# Predictions of a model fitted to DFT for real and hypothetical materials (not simulated directly)

[ML-r²SCAN+rVV10] amorphous Si-B-Al-La-O-N (cation ratio Si:B:Al:La = 44:23:19:14, N/(N+O) = 0.42) (remark: a learned potential made the glass): formation energy E_f = -2.22 eV/atom